Machine-learning estimates, not calculations

Crystal & Space group & System & Functional & Result \\
\hline
beta-Ga2O3 & C2/m & Cu on Ga's site next to In on Ga's site & ML-predicted HSE06 & E_bind for Cu(Ga)⁻ + In(Ga)⁰ -> (Cu(Ga)-In(Ga))⁻ (positive means attraction) 0.04 eV \\
2H-aluminum nitride & - & defect pair of In at the Al position and the Fe interstitial (In(Al)–Fe(i)) & surrogate HSE06 & E_bind for In(Al)⁰ + Fe(i)²⁺ -> (In(Al)-Fe(i))²⁺ (positive means attraction) 0.09 eV \\
m-hafnium oxide & - & defect pair of a Hf monovacancy and the Cu interstitial (V(Hf)–Cu(i)) & ML-estimated HSE06 & E_bind for V(Hf)³⁻ + Cu(i)²⁺ -> (V(Hf)-Cu(i))⁻ (positive means attraction) 4.41 eV \\
low quartz (silica) & - & defect pair of Hf at the Si position and the Be interstitial (Hf(Si)–Be(i)) & ML-HSE06 & E_bind for Hf(Si)⁰ + Be(i)⁰ -> (Hf(Si)-Be(i))⁰ (positive means attraction) 0.61 eV \\
wurtzite GaN & P63mc & C on N's site next to interstitial O & estimated HSE06 & E_bind for C(N)³⁺ + O(i)⁺ + h⁺ -> (C(N)-O(i))⁵⁺ (positive means attraction) 2.79 eV \\
monoclinic zirconia & - & defect pair of La at the Zr position and the Li interstitial (La(Zr)–Li(i)) & surrogate HSE06 & E_bind for neutral pair from neutral constituents (positive means attraction) 4.67 eV \\
InGaZnO4 & P2/m & interstitial Fe next to interstitial Na, an ordered alloy & estimated HSE06 & E_bind for neutral pair from neutral constituents (positive means attraction) 0.15 eV \\
rutile tin dioxide & - & defect pair of Zn at the Sn position and the F interstitial (Zn(Sn)–F(i)) & estimated HSE06 & E_bind for neutral pair from neutral constituents (positive means attraction) 0.91 eV \\
diamond cubic silicon & Fd-3m & defect pair of the Fe interstitial and the K interstitial (Fe(i)–K(i)) & ML-predicted HSE06 & E_bind for neutral pair from neutral constituents (positive means attraction) 0.19 eV \\
alpha-alumina & - & defect pair of Ba at the Al position and Ca at the Al position (Ba(Al)–Ca(Al)) & ML-predicted HSE06 & E_bind for Ba(Al)⁰ + Ca(Al)⁻ -> (Ba(Al)-Ca(Al))⁻ (positive means attraction) 0.62 eV \\
quartz-type germanium dioxide & - & defect pair of Be at the Ge position and Lu at the Ge position (Be(Ge)–Lu(Ge)) & ML-estimated HSE06 & E_bind for Fermi level at the host's own trapped hole's level (positive means attraction) 1.51 eV \\
ZB gallium arsenide & - & defect pair of P at the Ga position and the H interstitial (P(Ga)–H(i)) & ML-predicted HSE06 & E_bind for P(Ga)⁰ + H(i)⁺ -> (P(Ga)-H(i))⁺ (positive means attraction) 1.66 eV \\
anatase titanium dioxide & - & defect pair of Te at the O position and the Be interstitial (Te(O)–Be(i)) & ML-HSE06 & E_bind for neutral pair from neutral constituents (positive means attraction) 0.04 eV \\
antiferrodistortive strontium titanate & - & defect pair of Zn at the Sr position and the C interstitial (Zn(Sr)–C(i)) & estimated HSE06 & E_bind for EF at the CBM (positive means attraction) 0.98 eV \\
bixbyite indium oxide & - & defect pair of Ti at the In position and W at the In position (Ti(In)–W(In)) & surrogate HSE06 & E_bind for Ti(In)⁺ + W(In)³⁺ + e⁻ -> (Ti(In)-W(In))³⁺ (positive means attraction) -0.51 eV \\
h-boron nitride & - & defect pair of C at the B position and Ca at the B position (C(B)–Ca(B)) & surrogate HSE06 & E_bind for C(B)⁺ + Ca(B)⁻ -> (C(B)-Ca(B))⁰ (positive means attraction) 2.01 eV \\
2H-molybdenum disulfide & - & defect pair of Cl at the S position and F at the S position (Cl(S)–F(S)) & ML-predicted HSE06 & E_bind for EF at midgap (positive means attraction) 0.31 eV \\
CuAu-type InGaAs2 & - & defect pair of Zn at the Ga position and the N interstitial (Zn(Ga)–N(i)), alloy with ordered site occupancy & ML-predicted HSE06 & E_bind for neutral pair from neutral constituents (positive means attraction) 0.87 eV \\
HZO & Pc & defect pair of C at the Zr position and the H interstitial (C(Zr)–H(i)), alloy with ordered site occupancy & ML-predicted HSE06 & E_bind for C(Zr)⁺ + H(i)⁺ -> (C(Zr)-H(i))²⁺ (positive means attraction) 1.03 eV \\
HfSiO4 & I41/amd & B on Si's site next to Ga on Si's site & ML-estimated HSE06 & E_bind for EF at the CBM (positive means attraction) -0.25 eV \\
bromellite (beryllium oxide) & - & defect pair of I at the O position and the N interstitial (I(O)–N(i)) & ML-estimated HSE06 & E_bind for neutral pair from neutral constituents (positive means attraction) 5.93 eV \\
B4 zinc oxide & - & defect pair of Ba at the Zn position and the Cu interstitial (Ba(Zn)–Cu(i)) & ML-HSE06 & E_bind for Ba(Zn)⁰ + Cu(i)²⁺ -> (Ba(Zn)-Cu(i))²⁺ (positive means attraction) 0.09 eV \\
diamond-cubic germanium & Fd-3m & defect pair of the Fe interstitial and the Ni interstitial (Fe(i)–Ni(i)) & ML-HSE06 & E_bind for EF at midgap (positive means attraction) 0.21 eV \\
4H-SiC & P63mc & Al on Si's site next to interstitial Ni & estimated HSE06 & E_bind for Al(Si)⁻ + Ni(i)⁰ -> (Al(Si)-Ni(i))⁻ (positive means attraction) 0.26 eV \\